Properties predicted by machine learning for possibly hypothetical materials.

When rhombohedral Cs₄B₆Sr₅Sb₆ [R3] is calculated with ML-r2SCAN meta-GGA, the isotopically pure average lattice thermal conductivity at 300 K (r2SCAN, BTE) is 0.44 W/m·K.
When a Ta₅N₆(0001) contact to WSe₂(0001) is calculated with ML-r2SCAN+rVV10 with HSE06 band edges (remark: this method failed a lab check), the n-type barrier height is 0.32 eV.
When orthorhombic calcium nickel chloride (Ca₃Ni₂Cl₇) [Cmcm] is calculated with ML-r2SCAN+U (remark: without LO-TO splitting), the highest phonon wavenumber at q = 0 (without LO–TO splitting) is 308 cm-1.
When ScAu on GaN(000-1) is calculated with ML-r2SCAN with HSE06 band edges (remark: this method failed a lab check), the n-type barrier height is 0.43 eV.